Q: What does ML-DFT-HSE06 give for monoclinic C12Sr8ScN4S2 (C2/c, no. 15)?
A: The estimated band-gap energy is 0.00 eV.